Output of a DFT surrogate for possibly hypothetical materials:

We ran ML-r2SCAN+rVV10 on Li$_3$PO$_4$(010) with a Tl(0001) overlayer (remark: this method failed a lab check) and found that its work of separation is 0.3 J/m².

When ZrN(110) with a NiAl(110) overlayer is calculated with ML-r2SCAN+rVV10 (remark: this method failed a lab check), the work of separation is 2.9 J/m².

When ZnAl$_2$O$_4$(001) with a Cu(111) overlayer is calculated with ML-r2SCAN+rVV10 (remark: this method failed a lab check), the work of separation is 0.9 J/m².

We ran ML-r2SCAN+rVV10 on Nb$_2$C(01$\bar{1}$1) with a Fe(110) overlayer (remark: this method failed a lab check) and found that its work of separation is 4.1 J/m².